ML estimates

ML-r²SCAN with HSE06's shift predicts that melt-quenched amorphous aluminum silicon lanthanum oxide (Si/(Al+Si+La) = 0.35, La/(Al+Si+La) = 0.07) (remark: a learned potential made the glass; this method failed a lab check) has a predicted Tauc gap of 6.55 eV. ML-r²SCAN+rVV10 predicts that triclinic MgAg2Cl6 (P-1) has a hole mass of 4.3 m_e.